- orthorhombic In4SnGe2Pt4 (space group Imma): ML-DFT (r2SCAN) formation energy -0.46 eV/atom
- a-Ge0.05P0.11Te0.54Se0.3: ML-r2SCAN+rVV10 (remark: a learned potential made the glass) energy of formation from the elements 0.08 eV/atom
- a-Si0.06Te0.62S0.32: ML-r2SCAN with HSE06's shift (remark: a learned potential made the glass; this method failed a lab check) predicted Tauc band gap 0.64 eV
- orthorhombic ScCuB4 (space group Immm): ML-DFT (r2SCAN) intrinsic resistivity at 300 K 14.1 uOhm cm
- Ba(O2)F (space group Cm): ML-hybrid DFT (HSE06) predicted energy band gap 2.09 eV
- Mo3Ge in contact with ZnO(000-1): ML-DFT (r2SCAN) specific interface energy γi 0.71 J m-2
- trigonal SrAl2Ge2O8 (space group P-3): ML-DFT (r2SCAN) (remark: without LO-TO splitting) top zone-centre optical mode 1021 cm⁻¹
- orthorhombic GdSiB4(211) (space group Pbam): ML-DFT (r2SCAN) surface energy 1.87 J m-2
- tetragonal Ti4NbRu5 (space group P4/mmm): ML-DFT (r2SCAN) formation energy -0.72 eV/atom
- orthorhombic Ca2Cu2Ge3 (space group Cmcm): ML-DFT (r2SCAN) G-modulus 48.8 GPa
- monoclinic Ca2MgF6 (space group C2): ML-DFT (r2SCAN) ion-clamped dielectric constant 2.05
- monoclinic NpO(AsO4) (space group C2/c), calculated at 300 K: ML-DFT (r2SCAN) κL (isotopically pure) 4.3 W m⁻¹ K⁻¹